AgZnPO₄ (silver zinc phosphate) (P2₁/c, no. 14), aluminum substituting for zinc
functional: ML-HSE06
remark: further charges may be stable
transition level above valence band (+1/0): 3.36 eV

amorphous Si68P32 oxide
functional: ML-r2SCAN+rVV10
remark: a learned potential made the glass
formation energy: -2.72 eV/atom

amorphous B74H26 at 2.080 g/cm³
functional: ML-r2SCAN+rVV10
remark: a learned potential made the glass
formation energy: 0.14 eV/atom

Immm Sr2PdO3(001) on C2/c SrAl4O7(110), fit 2
functional: ML-r2SCAN+rVV10 with HSE06 band edges
valence offset (film less substrate): 1.61 eV